Surrogate-model predictions

Within ML-predicted DFT-HSE06, diffusion of interstitial Br in HfO2 [Pca2_1, No. 29] (polar orthorhombic, charge state +3) is found to have a migration barrier of 1.75 eV. Within ML-DFT-r2SCAN, diffusion of interstitial Ni in SiC [P6_3mc, No. 186] (4H, charge state +2) is found to have a migration barrier of 2.32 eV. The Ag_Ga–As_N pair in GaN was studied in surrogate DFT-HSE06 (remark: shallow levels aren't counted), where its (+4/+3) CTL above the VBM equals 0.05 eV. Diffusion of interstitial Ru in Al2O3 [C2/m, No. 12] (θ-phase, charge state 0) was studied in ML-estimated DFT-r2SCAN, where its migration barrier equals 0.56 eV.